| compound | space group | system | method | remark | result |
|---|---|---|---|---|---|
| Fddd Ag2SO4(011) on R-3m LiRhO2(10-14) | - | - | ML-r²SCAN+rVV10 with HSE06 band edges | - | valence offset (film less substrate) -1.12 eV |
| (101) Sc8Zr surface | Fmm2 | - | an ML model of the study of adsorption in HSE06 (starting from r²SCAN's structures) | - | adsorption energy of S by HSE06 -3.88 eV |
| Na5TaWS8 | P-4 | P(S), in the growth that favours it most | ML-r²SCAN+rVV10 with HSE06 band edges | further charges may be stable | formation energy with Fermi level in mid gap 2.12 eV |
| Al0.8125In0.1875As–In0.25Ga0.75As0.0625P0.9375 heterointerface, strained to GaAs (001) | - | - | ML-HSE06 + SOC | this method failed a lab check | hole barrier from the first layer into the second 0.00 eV |
| Sn3Cu | Pm-3m | (111) surface | ML-r2SCAN meta-GGA | - | work function 4.19 eV |
| TiSi2(010) [Cmcm]/YF3(010) junction | - | - | ML-r²SCAN+rVV10 | this method failed a lab check | work of separation 0.77 J/m² |
| Ba deposited on GaAs(100) | - | - | ML-r²SCAN with HSE06 band edges | this method failed a lab check | electron barrier 0.48 eV |
| Ag | P6_3/mmc | dilute Ti dopant | ML-r2SCAN meta-GGA | - | heat of solution from its element 0.63 eV |
| MoSi2(001) (molybdenum disilicide structure) covered by CuZn(110) | - | - | ML-r²SCAN+rVV10 | this method failed a lab check | work of separation 2.82 J/m² |
| amorphous Si62Mg21Ti10Ta7 oxide | - | - | ML-r2SCAN meta-GGA | a learned potential made the glass | formation energy -2.94 eV/atom |
| (114) Lu3Cu4Ge4 surface | Immm | - | ML-r2SCAN meta-GGA | - | surface energy 1.43 J/m2 |
| Ca2AlNbO6 | P21/c | - | ML-r2SCAN meta-GGA | - | electronic permittivity 4.24 |
| (Th,B)Ox-inserted amorphous SiO2/HfO2 (inserted cations: 75% Th, 25% B) | - | - | ML-r2SCAN meta-GGA | a learned potential made the glass; this method failed a lab check; the HfO2 is largely crystalline | threshold shift -0.379 V |
| monolayer MoSSe (Se side down) on Sb(0001) | - | - | ML-r²SCAN+rVV10 | - | unrelaxed work of separation 0.24 J/m² |
| Pt(111)/PdF4(110) contact | - | - | ML-r²SCAN+rVV10 with HSE06 band edges | this method failed a lab check | electron barrier 0.86 eV |
| PtYCoGa6 | F-43m | - | ML-r2SCAN meta-GGA | - | predicted band gap 0.00 eV |
| SrPdP2O7 | Imma | O migration by the vacancy mechanism, charge: -2, path: the easiest | ML-r²SCAN on a learned potential's paths | - | migration barrier 0.89 eV |
| Mg3HfO5 | Pmma | pair of Hf_Mg and Mg_Hf antisite defects, charge: 0 | ML-r2SCAN meta-GGA | - | energy to exchange two nearby atoms 0.39 eV |
| ScGa deposited on InGaP2(001) | - | - | ML-r²SCAN with HSE06 band edges | this method failed a lab check | electron barrier 0.62 eV |
| Fe2ScNbO6 | P1 | - | ML-r²SCAN+U | - | formation energy -2.64 eV/atom |
| crystalline La3Ru in contact with a-ZrO2 | - | - | ML-r2SCAN meta-GGA | a learned potential made the glass; this method failed a lab check | effective work function 3.52 eV |
| melt-quenched amorphous Ge17.9Bi6.4Zr5.7Ta3.7O66.2 | - | - | ML-r²SCAN with HSE06's shift | a learned potential made the glass; this method failed a lab check | predicted Tauc gap 4.61 eV |
| Ba2InNbO6 | Fm-3m | H(i), in the growth that favours it most | ML-r²SCAN with HSE06 band edges | further charges may be stable | formation energy with Fermi level in mid gap 1.07 eV |
| amorphous Al73Sc27 oxide | - | - | ML-r2SCAN meta-GGA | a learned potential made the glass | static dielectric constant 11.3 |